## Ni5Al3 (Cmmm)
ML-r2SCAN results
Fermi-level density of states: 0.470 per eV per atom

## monoclinic SnO(SO4) (#15)
ML-r2SCAN + spin-orbit coupling results
conduction-band spin-splitting coefficient α: 0.0000 eV Å

## orthorhombic TlHg3As2Br3 (#57)
ML-r2SCAN+rVV10 results
conduction-band density-of-states effective mass: 0.32 m_e

## orthorhombic Nb3Mo2Al (#65)
ML-r2SCAN results
first (lowest) plasmon energy: 19.8 eV

## tetragonal Y3Zr4TaPdAu8 (#139)
ML-r2SCAN results
imaginary part of the interband dielectric function at 0.5 eV: 91

## CsDy2Rb3Te5 (Cmcm)
ML-r2SCAN+rVV10 results
Debye velocity: 1.67 km/s

## orthorhombic Ca2ZnAs2 (#36)
ML-r2SCAN+rVV10 results
estimated V(dE_g/dV): 0.93 eV

## tetragonal V2NiGe3Pd42 (#139)
ML-r2SCAN results
spin polarisation of the current: 5 %

## monoclinic Rb2Ti2O5 (#12)
ML-r2SCAN shifted to the HSE06 gap results
ideal solar cell efficiency for a 0.5 μm thick absorber with direct absorption only: 0.0 %

## monoclinic BaTh4Al8Ge5 (#12)
ML-r2SCAN results
vib. free energy (100 K): 26.6 meV per atom

## tetragonal Y3Co2Au (#123)
ML-r2SCAN results
fraction of incident sunlight absorbed by an opaque specimen: 47.6 %

## AlTe (P63/mmc)
ML-r2SCAN+rVV10 results
hydrostatic pressure coefficient of the energy gap: -218 meV/GPa

## tetragonal ScCuAsO (#129)
ML-r2SCAN results
Debye velocity: 2.64 km/s

## rhombohedral Sc3Er7N2 (#166)
ML-r2SCAN results
DOS at EF: 0.69 per eV per atom

## tetragonal Y3Al12Sb (#139)
ML-r2SCAN results
DOS at EF with SOC: 0.395 per eV per atom

## KCaAs (P4/nmm)
ML-r2SCAN+rVV10 shifted to the HSE06 gap results
real part of the complex refractive index at 589 nm: 2.71